# ML estimates for known or invented materials (not simulated directly)

triclinic C16H8N4Se (P-1) by ML-r²SCAN => electron effective mass along c 2.36 m_0
tetragonal MgSnRuO6 (P42nm) by ML-r²SCAN => predicted band gap in the presence of spin-orbit coupling 0.07 eV